Neural-network predictions for known or invented materials (not simulated directly).

We ran ML-r2SCAN+rVV10 on amorphous Sb<sub>0.83</sub>H<sub>0.17</sub> (mass density 2.272 g cm⁻³) (remark: a learned potential made the glass) and found that its formation energy is 0.25 eV/atom. We ran ML-r²SCAN on a Pt<sub>3</sub>Sr gate on a-ZrO<sub>2</sub> (remark: a learned potential made the glass) and found that its unrelaxed work of separation is 2.09 J/m².